Q: What does ML-r2SCAN give for ZnRbPO4 [P2_1]?
A: The r2SCAN gap without the coupling is 4.66 eV.

Task: estimate the ML-r2SCAN result for Bi2AgS3F [P2_1/m].
Answer: r2SCAN gap without the coupling 1.11 eV

Q: What does ML-r2SCAN give for Sb3AsO6 [P2_1]?
A: The r2SCAN gap without the coupling is 3.22 eV.

Q: What does ML-r2SCAN give for Hf2K2O5 [Pnna]?
A: The r2SCAN gap without the coupling is 4.81 eV.

Task: estimate the ML-r2SCAN result for Ag15Pa2V3S20 [P-42m].
Answer: r2SCAN gap without the coupling 0.81 eV

Q: What does ML-r2SCAN give for Ni2TiUSb2 [Pm]?
A: The r2SCAN gap without the coupling is 0.22 eV.

Task: estimate the ML-r2SCAN result for HgAsP [I2_12_12_1].
Answer: r2SCAN gap without the coupling 0.44 eV

Q: What does ML-r2SCAN give for LiNdCr2O8 [I-4m2] (remark: 4f levels left out)?
A: The r2SCAN gap without the coupling is 2.53 eV.

Task: estimate the ML-r2SCAN result for InSc7Te8H16O48 [P-3m1].
Answer: r2SCAN gap without the coupling 3.15 eV

Task: estimate the ML-r2SCAN result for GaLaSeS [R3m].
Answer: r2SCAN gap without the coupling 1.50 eV

Task: estimate the ML-r2SCAN result for GePbF4 [P2_1/m].
Answer: r2SCAN gap without the coupling 4.34 eV

Q: What does ML-r2SCAN give for FrScS2O8 [P-3]?
A: The r2SCAN gap without the coupling is 5.21 eV.